Learned estimates of DFT results for real and hypothetical materials (not simulated directly).

Formula, Symmetry, System, Functional, Remark, Result
Cs2CeSc2S6, C2/m, -, ML-r2SCAN+rVV10, without LO-TO splitting, top optical phonon 332 cm-1
Al4SnTe7, Pc, Al on the Sn site (Al(Sn)), ML-r2SCAN+rVV10 with HSE06 band edges, further charges may be stable, transition level above valence band (0/-1) 1.44 eV
AgGaSeS, Cc, temp. 300 K, ML-r2SCAN+rVV10, -, isotopically pure lattice thermal conductivity 0.67 W/(m K)
amorphous SiAlPOx (Si:Al:P = 64:27:9), -, -, ML-r2SCAN+rVV10, a learned potential made the glass, density 2.34 g/cm³
BaCu2GeS4, I222, -, ML-r2SCAN+rVV10, -, mean electron mass 0.49 m_e
In0.0625Ga0.9375As0.75P0.25/InAs0.875P0.125 on GaAs(001), -, -, ML-HSE06 + spin-orbit coupling, this method failed a lab check, electron barrier from the first layer into the second -0.58 eV
"β-(AlxIn1−x)2O3 (x = 0.75)/β-AlxIn1−xGaO3 (x = 0.75) interface, strained to β-Al0.75In0.25GaO3 (010)", -, -, an ML model of a dielectric-dependent hybrid + spin-orbit coupling, this method failed a lab check, electron barrier from the first layer into the second -0.29 eV
"amorphous Zr–C–H (16 at.% Zr, 79 at.% C and 5 at.% H, density 1.979 g/cm³)", -, -, ML-r2SCAN+rVV10, a learned potential made the glass, Young's modulus 167 GPa
GeTa4O12, I-4, -, ML-DFT (r2SCAN), -, bulk modulus 166 GPa
Ba2CoO4, Cmcm, -, ML-r2SCAN+U, -, mean electron mass 10.9 m_e
Ni3B on top of AlN (10-10), -, -, ML-r2SCAN with HSE06 band edges, this method failed a lab check, electron barrier 2.80 eV
Ag2TiTe3O12, C2/m, -, ML-hybrid DFT (HSE06), -, electronic permittivity 4.02
K8Co3CuC2O15, C2/c, -, ML-DFT (r2SCAN), -, static permittivity 7.7
BaNa14Si7O22, P1, -, ML-hybrid DFT (HSE06), -, electronic permittivity 2.36
NiNpSn2O8, Cmmm, -, ML-hybrid DFT (HSE06), -, estimated band gap 3.12 eV
RhGa on top of H-terminated diamond (111), -, -, ML-DFT (r2SCAN), -, interface energy 0.22 J/m²
LuHf3P4, Cmmm, (010) surface, ML-DFT (r2SCAN), -, surface energy 0.94 J/m2
1L Bi2Te3/Au (111) interface, -, -, ML-r2SCAN+rVV10 with HSE06 band edges, this method failed a lab check, electron barrier -0.60 eV
CsLiCu3F8, Pm-3m, -, ML-DFT (r2SCAN), -, electronic permittivity 2.81
amorphous Ta47In44Ni9 oxide, -, -, ML-r2SCAN+rVV10, a learned potential made the glass, Young's modulus 101 GPa
Rh, -, dilute limit of Mg doping, ML-DFT (r2SCAN), -, heat of solution from its element -0.83 eV
DyNbS4, C2/c, temp. 300 K, ML-DFT (r2SCAN), -, isotopically pure lattice thermal conductivity 2.43 W/(m K)
Ga on top of Ga2AsSb (110), -, -, ML-DFT (r2SCAN), -, interface energy 0.57 J/m²
amorphous Zn54N20Ga17In9 oxide, -, -, ML-r2SCAN+rVV10, a learned potential made the glass, formation energy -1.70 eV/atom
Mg3ZnGa3SnN7, P2/c, temp. 300 K, ML-DFT (r2SCAN), -, isotopically pure lattice thermal conductivity 12.4 W/(m K)
Na2Er2B2TeO10, P2_1/c, "interstitial Na (Na(i)) diffusion, ion charge: 1, path: the easiest", ML-HSE06 on a learned potential's paths, -, migration barrier 0.18 eV
RbErZnSe3, Cmcm, -, ML-r2SCAN+rVV10, -, shear modulus 19.6 GPa
AgAu2F6, P-1, -, ML-r2SCAN+rVV10, -, shear modulus 13.1 GPa
Ba3Sr4Ag2, C2/m, -, ML-DFT (r2SCAN), -, energy of formation -0.09 eV/atom
Ba2Ca2Hg2Al2O6SeS, Pmma, -, ML-DFT (r2SCAN), -, estimated band gap 1.71 eV
Zr2S3, R-3, -, ML-DFT (r2SCAN), -, energy of formation -1.83 eV/atom
ZrNi2Si2 on top of SiGe (110), -, -, ML-r2SCAN with HSE06 band edges, this method failed a lab check, electron barrier 0.68 eV